Estimates, from a fitted model

For each compound: ML-estimated band-gap energy [electron volts]; ML-estimated polycrystalline bulk modulus [GPa]; ML-estimated room-temperature thermal conductivity [W/(m K)]; ML-estimated highest zone-centre phonon frequency [cm⁻¹]; ML-estimated formation enthalpy [eV per atom]
AlCd2CuS4 (space group I-42m, #121): 2.38, 74, 2.7, 440, -0.88
BaMn1.7Cr0.3Bi2: 0.04, 36.3, 1.4, 230, -0.45
CeTmO0.15S2.85: 1.46, 84, 1.1, 360, -2.47
Ag3NbS3.51Se0.49: 2.28, 28.5, 0.64, 430, -0.52
Cu3NbS3.68Se0.32: 2.50, 44.2, 3.1, 430, -0.70
Tl2Sn(NO3)2: 3.13, 31.4, 1.1, 1100, -0.66
Rb3(B12H12)Br (space group R-3m): 5.68, 23.7, 1.9, 2700, -0.48
SnHf0.4Ti0.6Se3: 0.70, 32.1, 0.75, 270, -0.96
In0.21Ga0.79NO0.052: 2.59, 176, 23, 730, -0.61
Sr5Ca0.9Mg0.1Se6: 3.61, 47.7, 3.4, 200, -2.30
K1.88Rb0.12AgSb: 1.37, 17.4, 0.9, 200, -0.41
Si(SeO3)2: 5.75, 39.0, 4.8, 950, -1.57
Eu3Sb8S15Bi4Se6: 0.86, 41.4, 0.65, 290, -0.66
Zn0.04Cd0.96Te: 1.52, 41.4, 3.4, 160, -0.51
As0.24P0.76: 0.27, 31.0, 12, 460, -0.04
CaNi(CAs)4: 1.56, 28.0, 6.1, 1500, 0.38